Predictions of a model fitted to DFT.

Ir5Zr (P6/mmm) by ML-r²SCAN -> formation energy from the elements -0.38 eV per atom
CrPdV6 (Cmmm) by ML-r²SCAN -> formation energy from the elements -0.07 eV per atom
GaPZr3 (Cmcm) by ML-r²SCAN -> formation energy from the elements -1.05 eV per atom
BrCl6Ru (C2/c) by ML-r²SCAN+rVV10 -> formation energy from the elements -0.52 eV per atom